Surrogate-model predictions

ML-estimated r2SCAN+rVV10 predicts that a film of Zr3GeO8(101) on CaP(10-10) has a work of separation of 1.9 J m-2.
ML-estimated r2SCAN+rVV10 predicts that a film of hexagonal La(0001) on AlP(111)A (remark: this method failed a lab check: work of separation) has a work of separation of 2.1 J m-2.